compound & space group & theory & result \\
\hline
In2 O5 Sn1 & Pnnm & ML-DD-r²SCANH with spin-orbit coupling & predicted band gap 3.99 eV \\
Ge1 N1 Nb1 O5 W1 & Cc & ML-r²SCANh & electronic permittivity 6.28 \\
I12 Rh1 Tb7 & R$\bar{3}$ & ML-r²SCAN & mean lattice thermal conductivity with one isotope of each element at 300 K by the Boltzmann equation in r2SCAN 0.51 W/(m K) \\
Ba1 Ge1 S4 Si1 & P2$_{1}$/m & ML-r²SCAN+rVV10 & hole mass 1.64 m_e \\